Rough figures, taken from calculations and perturbed at random.

Q: What is the approximate HSE06 metastable transition level above valence band (-1/-2) for Ge_Si–Ti_Si in beta-Si3N4 (P63/m, No. 176)? A: about 5.3 eV.
Applied to Ge_Si–S_O in α-quartz SiO2, approximate HSE06 gives the transition level above valence band (0/-1) as about 6.73 eV.
The approximate r2SCAN with HSE06 band edges hole barrier for Ti/6H-SiC (0001) (remark: this method failed its lab check) is 1.86 eV.
Our approximate r2SCAN estimate of the unrelaxed work of separation for crystalline Re3W on amorphous ZrO2 (remark: a learned potential made the glass) is about 2.5 J/m².
Approximate r2SCAN+rVV10 with HSE06 band edges electron barrier for ML h-BN on a Pd (110) electrode: about 1.92 eV.
Here the hole barrier for Nb3Ge/In2AsP (001) (remark: this method failed its lab check) is given by approximate r2SCAN with HSE06 band edges as about 0.93 eV.
Approximate r2SCAN+rVV10 with HSE06 band edges predicts the hole barrier from the lower sheet into the upper for 1L-PtSSe/1L-HfNI (remark: this method failed a lab check: barrier for holes) to be 0.80 eV.
Method: approximate r2SCAN; property: free energy of segregation to grain boundaries; structure: vanadium in tantalum at 900 K; value: about -0.5 eV.
The table lists the approximate HSE06 segregation energy (from the interior of In0.5Al0.5As) for interfacial Bi occupying As or P lattice sites in the In0.5Al0.5As/InP(001) heterostructure (1.43 x 10^14 cm^-2) as about -0.07 eV.
